Predictions of a model fitted to DFT

Calculations on a neutral hafnium vacancy (VHf) in Cu1 Hf1 Rb1 Se3 [Cmcm] (Hf-rich) with ML-r2SCAN yield a formation energy E_f of 5.7 eV.
Calculations on O48 Si23 V1 [P1] with ML-r2SCAN yield a predicted energy band gap of 1.3 eV.
With ML-r²SCAN+rVV10, we obtain for the lutetium monosulfide (100)/calcium selenide (100) interface (remark: this method failed a lab check) an interfacial work of separation of 0.6 J/m2.
With ML-r2SCAN, we obtain for the (011) surface of Bi2GeTe3 [Imm2] an E_surf of 0.2 J/m2.